Estimates from a network trained on simulations for materials that may not exist (not first-principles results)

Crystal & Functional & Remark & Estimated Tauc gap [eV] \\
\hline
non-crystalline SiMgON (30.6 at.% Si, 7.2 at.% Mg, 49.8 at.% O and 12.4 at.% N) & ML-r²SCAN with HSE06's shift & a learned potential made the glass; this method failed a lab check & 5.77 \\
non-crystalline Ge-Bi-S-Se (22 at.% Bi, 11 at.% S and 11 at.% Se, balance Ge) & ML-r²SCAN with HSE06's shift & a learned potential made the glass; this method failed a lab check & 0.42 \\
non-crystalline tantalum hafnium niobium oxide (Hf/(Ta+Hf+Nb) = 0.24, Nb/(Ta+Hf+Nb) = 0.12) & ML-r²SCAN with HSE06's shift & a learned potential made the glass; this method failed a lab check & 4.54 \\
amorphous Fe62Te38 oxynitride with 32% N & ML-r²SCAN with HSE06's shift & a learned potential made the glass; this method failed a lab check & 2.82 \\
non-crystalline hafnium lanthanum silicon oxide (La/(Hf+La+Si) = 0.39, Si/(Hf+La+Si) = 0.06) & ML-r²SCAN with HSE06's shift & a learned potential made the glass; this method failed a lab check & 5.53 \\
non-crystalline lanthanum hafnium oxide (La$_{0.77}$Hf$_{0.23}$O$_{1.615}$) & ML-r²SCAN with HSE06's shift & a learned potential made the glass; this method failed a lab check & 5.11 \\
non-crystalline zirconium germanium scandium oxide (Zr$_{0.92}$Ge$_{0.04}$Sc$_{0.04}$O$_{1.98}$) & ML-r²SCAN with HSE06's shift & a learned potential made the glass; this method failed a lab check & 5.07 \\
non-crystalline hafnium zirconium aluminum oxide (Zr/(Hf+Zr+Al) = 0.27, Al/(Hf+Zr+Al) = 0.13) & ML-r²SCAN with HSE06's shift & a learned potential made the glass; this method failed a lab check & 5.33 \\
non-crystalline AlSiSrHfON (17 at.% Al, 11.3 at.% Si, 7.3 at.% Sr, 4.9 at.% Hf, 48.2 at.% O and 11.3 at.% N) & ML-r²SCAN with HSE06's shift & a learned potential made the glass; this method failed a lab check & 4.89 \\
amorphous Zr83Si12Sr5 oxide & ML-r²SCAN with HSE06's shift & a learned potential made the glass; this method failed a lab check & 5.20 \\
amorphous Hf13Ge7Sb6B74 & ML-r²SCAN with HSE06's shift & a learned potential made the glass; this method failed a lab check & 2.65 \\
non-crystalline lanthanum silicon oxide (La$_{0.93}$Si$_{0.07}$O$_{1.535}$) & ML-r²SCAN with HSE06's shift & a learned potential made the glass; this method failed a lab check & 4.98 \\
amorphous B38Ta34Zr28 oxide & ML-r²SCAN with HSE06's shift & a learned potential made the glass; this method failed a lab check & 4.98 \\
non-crystalline hafnium zirconium silicon oxide (Hf$_{0.58}$Zr$_{0.22}$Si$_{0.2}$O$_{2}$) & ML-r²SCAN with HSE06's shift & a learned potential made the glass; this method failed a lab check & 5.46 \\
amorphous Ge18Ta48Sb34 & ML-r²SCAN with HSE06's shift & a learned potential made the glass; this method failed a lab check & 2.00 \\
non-crystalline AlBON (31.9 at.% Al, 13 at.% B, 30.3 at.% O and 24.8 at.% N) & ML-r²SCAN with HSE06's shift & a learned potential made the glass; this method failed a lab check & 4.83 \\